Values estimated by a neural network for materials that may not exist.

ML-r²SCAN with HSE06 band edges run on SrZn2O3 (Immm), La-for-Sr substitution (La_Sr), at the allowed chemical potentials that minimize its formation energy (remark: further charges may be stable) finished: formation energy with Fermi level in mid gap = -0.26 eV
ML-r²SCAN with HSE06 band edges run on In2SiO5 (R3m), N-for-O substitution (N_O), at the allowed chemical potentials that minimize its formation energy (remark: further charges may be stable) finished: formation energy with Fermi level in mid gap = 2.76 eV
ML-r²SCAN with HSE06 band edges run on LaSb3O9 (Cmcm), Tb-for-Sb substitution (Tb_Sb), at the allowed chemical potentials that minimize its formation energy (remark: further charges may be stable) finished: formation energy with Fermi level in mid gap = 3.60 eV
ML-r²SCAN with HSE06 band edges run on potassium triniobate (Cmcm), Sb-for-O substitution (Sb_O), at the allowed chemical potentials that minimize its formation energy (remark: further charges may be stable) finished: formation energy with Fermi level in mid gap = 0.95 eV
ML-r²SCAN+rVV10 with HSE06 band edges run on TiW2S6 (P6_3/mmc), S-on-W antisite defect (S_W), at the allowed chemical potentials that minimize its formation energy (remark: further charges may be stable) finished: formation energy with Fermi level in mid gap = 3.34 eV
ML-r²SCAN+rVV10 with HSE06 band edges run on Ba5SnTe6 (C2/m), Nb-for-Sn substitution (Nb_Sn), at the allowed chemical potentials that minimize its formation energy (remark: further charges may be stable) finished: formation energy with Fermi level in mid gap = 1.44 eV
ML-r²SCAN with HSE06 band edges run on Ba7Zr(BO3)6 (R-3), Ti on Zr's site, in the growth that favours it most (remark: further charges may be stable) finished: formation energy with Fermi level in mid gap = -0.04 eV
an ML model of the study of a defect (r²SCAN+rVV10, against HSE06's band edges) run on silicon disulfide (P-3m1), interstitial H (H_i) (remark: further charges may be stable) finished: defect's formation energy in mid-gap, under the growth that favours it = 1.00 eV
ML-r²SCAN with HSE06 band edges run on Pb3ZrTi2O9 (Cm), interstitial Li (Li_i), at the allowed chemical potentials that minimize its formation energy (remark: further charges may be stable) finished: formation energy with Fermi level in mid gap = 0.73 eV
ML-r²SCAN with HSE06 band edges run on SrZnF4 (Cmc2_1), F vacancy (V_F), at the allowed chemical potentials that minimize its formation energy (remark: further charges may be stable) finished: formation energy with Fermi level in mid gap = -0.20 eV
ML-r²SCAN with HSE06 band edges run on K6Si2O7 (P2_1/c), P-for-Si substitution (P_Si), at the allowed chemical potentials that minimize its formation energy (remark: further charges may be stable) finished: formation energy with Fermi level in mid gap = -0.16 eV
ML-r²SCAN with HSE06 band edges run on Cs2GaH3P4O14 (P2_1/c), P vacancy (V_P), at the allowed chemical potentials that minimize its formation energy (remark: further charges may be stable) finished: formation energy with Fermi level in mid gap = 5.07 eV
an ML model of the study of a defect (r²SCAN, against HSE06's band edges) run on C12A7 (I-4), interstitial F (F_i) (remark: further charges may be stable) finished: defect's formation energy in mid-gap, under the growth that favours it = 0.38 eV
ML-r²SCAN with HSE06 band edges run on SrGa2Ge2O8 (P2_1/c), Zn-for-Ge substitution (Zn_Ge), at the allowed chemical potentials that minimize its formation energy (remark: further charges may be stable) finished: formation energy with Fermi level in mid gap = 3.25 eV
ML-r²SCAN with HSE06 band edges run on CuCd2GaSe4 (I-42m), Ni-for-Cu substitution (Ni_Cu), at the allowed chemical potentials that minimize its formation energy (remark: further charges may be stable) finished: formation energy with Fermi level in mid gap = 0.41 eV
ML-r²SCAN with HSE06 band edges run on Cu6Zn3P4S12 (R3), P vacancy, in the growth that favours it most (remark: further charges may be stable) finished: formation energy with Fermi level in mid gap = 1.96 eV